Na4AlNH4 (space group R3m) by ML-HSE06 => optical permittivity ε_opt 3.0
SnPO4 (space group P2_1/c) by ML-HSE06 => optical permittivity ε_opt 3.2
Y3GaCu3GeWO15 (space group P2) by ML-r2SCAN+U and HSE06 => optical permittivity ε_opt 5.5
AlSrBa2PO11 (space group P-1) by ML-r²SCAN => optical permittivity ε_opt 2.9
Ba3In2TeO9 (space group P-3m1) by ML-r2SCAN and HSE06 => optical permittivity ε_opt 4.1
InFeLa3Se7 (space group P6_3) by ML-HSE06 => optical permittivity ε_opt 7.1
Co4Te3SeO8 (space group P2_1) by ML-HSE06, on the structure from r2SCAN => optical permittivity ε_opt 4.5
Mg2AgF5 (space group Cmcm) by ML-HSE06 => optical permittivity ε_opt 2.1
TiBa2S4 (space group I4/mmm) by ML-r²SCAN => optical permittivity ε_opt 9
sodium ozonide (space group P2_1/c) by ML-HSE06 => optical permittivity ε_opt 2.3
NiNaB3O7 (space group P-1) by ML-r²SCAN => optical permittivity ε_opt 5.3
Cu3NbDy4Te4Se6 (space group P-1) by ML-r²SCAN => electronic contribution to the dielectric constant from r2SCAN 12
HfHgTl2Se4 (space group I-42m) by ML-r²SCAN => electronic contribution to the dielectric constant from r2SCAN 8.0
stannous pyrophosphate (space group P-1) by ML-HSE06 => optical permittivity ε_opt 3.2
MnCs2Se2 (space group Ibam) by ML-HSE06 => optical permittivity ε_opt 3.9
PdCs2Te2 (space group Immm) by ML-r²SCAN => electronic contribution to the dielectric constant from r2SCAN 6.7
SnSb3P4O16 (space group Pm) by ML-HSE06 => optical permittivity ε_opt 3.5
P2WO8 (space group Pmmn) by ML-r²SCAN => optical permittivity ε_opt 3.3
BeSiB2N4 (space group I-42m) by ML-HSE06 => optical permittivity ε_opt 4.5
YH4C10F7 (space group I4/m) by ML-r2SCAN and r2SCAN+rVV10 => optical permittivity ε_opt 2.5
Gd2CaO4 (space group Pnma) by ML-HSE06 => optical permittivity ε_opt 3.9
Sc2Ca2O5 (space group Pbam) by ML-r²SCAN => optical permittivity ε_opt 3.9
RaB6 (space group Pm-3m) by ML-r²SCAN => electronic contribution to the dielectric constant from r2SCAN 9
Sn2Cd2As3P (space group P-1) by ML-r2SCANh => optical permittivity ε_opt 12
gadolinium oxybromide (space group P4/nmm) by ML-r2SCAN and HSE06 => optical permittivity ε_opt 4.1
PbRb2O3 (space group Cmc2_1) by ML-r²SCAN => optical permittivity ε_opt 3.5
InLi5TeP2O11 (space group Pmma) by ML-HSE06 => optical permittivity ε_opt 3.0
SrHoMgRuO6 (space group I-4) by ML-HSE06 => optical permittivity ε_opt 4.9
Co2Zn4Sr3F18 (space group Amm2) by ML-HSE06 => optical permittivity ε_opt 2.2
Sc4AgYS8 (space group R3m) by ML-HSE06 => optical permittivity ε_opt 5.8
NaSbO3 (space group Pna21) by ML-r²SCAN => electronic contribution to the dielectric constant from r2SCAN 3.6
Al2Ca2Se2S3 (space group P-3m1) by ML-HSE06 => optical permittivity ε_opt 4.6